Machine-learning estimates, not calculations

| formula | case | theory | activation energy for migration [eV] |
|---|---|---|---|
| zinc-blende CdTe | N atom at an interstitial site carrying total charge -1 | ML-estimated r2SCAN | 1.04 |